Rb3LaY2O6 (C2/m, monoclinic); ML-r²SCAN with spin–orbit coupling; coefficient α of the linear-in-k spin splitting in the conduction band 0.0000 eV Å
TaZrCo2 (I4/mmm, tetragonal); ML-r2SCAN; ε_2^inter(1 eV) 25.8
Sc3Ge2Cu3 (Immm, orthorhombic); ML-r2SCAN; elastic tensor component C66 72.9 GPa
BaMg2Zn (Cmcm, orthorhombic); ML-r2SCAN; lowest plasmon energy 9.1 eV
Ti7V42ZnCr7Co (Pm-3, cubic); ML-r2SCAN; visible light transmission (VLT) through a 10 nm film 16.2 %
MnRu3 (Pmmn, orthorhombic); ML-r2SCAN; density ρ 11.1 g/cc
SrTc4Bi (F-43m); ML-r2SCAN; ε_2^inter(2 eV) 32.1
Au6Ga2Sn (C2/m); ML-r2SCAN; ε_2^inter(1 eV) 49.8